Neural-network predictions for known or invented materials (not first-principles results).

When 1L-SnS supported on Sb (01-12) is calculated with ML-r2SCAN+rVV10, the work of adhesion W_adh for rigid separation is 0.43 J m⁻².
We ran ML-DFT-r2SCAN on the (0001) surface of rhombohedral Cr2Ge3 [R-3] and found that its electron work function is 4.25 eV.
We ran ML-DD-r2SCANH on monoclinic SnVCO6 [C2/m] and found that its predicted bandgap energy is 3.38 eV.
When tetragonal Pt3Sn3GaAl2 [P4/nmm] is calculated with ML-DFT-r2SCAN, the ΔH_f is -0.60 eV atom⁻¹.
We ran an ML model of a dielectric-dependent hybrid+SOC on the La0.5Bi0.5AlO3/KTaO3 interface, coherently strained to (001)-oriented BiScO3 (remark: this method failed a lab check) and found that its conduction-band edge of KTaO3 above that of La0.5Bi0.5AlO3 is -0.66 eV.
When YTi4Pt [Pmma] is calculated with ML-DFT-r2SCAN, the shear modulus μ is 51 GPa.
When monoclinic Hg5Zn3Mg4Te6Se6 [Cm] is calculated with ML-DFT-r2SCAN, the static dielectric constant κ is 13.7.
When Cmcm Ta3N5(110) on P6/mmm Li3N(10-10) is calculated with ML-r2SCAN+rVV10 with HSE06 band edges, the valence-band edge of Ta3N5 above that of Li3N is -0.31 eV.
When the (100) surface of Na2ZnGeSe2S2 [Fmm2] (from the bulk band edges) is calculated with ML-DFT-r2SCAN, the ionization potential is 6.08 eV.
When the In0.0625Ga0.9375As0.75Sb0.25/In0.625Ga0.375As interface, coherently strained to (001)-oriented GaSb is calculated with ML-HSE06+SOC (remark: this method failed a lab check), the conduction-band edge of In0.625Ga0.375As above that of In0.0625Ga0.9375As0.75Sb0.25 is -0.20 eV.
When tetragonal TiZr2NaBO8 [I-42d] is calculated with ML-DFT-r2SCAN, the ΔH_f is -3.21 eV atom⁻¹.
When rhombohedral Ac2NF [R-3m] is calculated with ML-DFT-HSE06, the predicted bandgap energy is 0.00 eV.
When Ba0.5Sr0.5Sn0.25Ti0.75O3/BaZrO3 on PbHfO3(001) is calculated with an ML model of a dielectric-dependent hybrid+SOC (remark: this method failed a lab check), the conduction-band edge of BaZrO3 above that of Ba0.5Sr0.5Sn0.25Ti0.75O3 is 1.42 eV.
We ran ML-r2SCAN+rVV10 on Li2BeGeS4 [Pc] and found that its static dielectric constant κ is 7.2.
When a neutral S-site vacancy in monoclinic NpAsS [P21/m] (S-rich) is calculated with ML-r2SCAN+rVV10, the formation energy is 3.81 eV.
We ran ML-r2SCAN+rVV10 with HSE06 band edges on tetragonal CuGaSe2 (110) on orthorhombic LaYO3 (100) and found that its valence-band edge of CuGaSe2 above that of LaYO3 is 2.35 eV.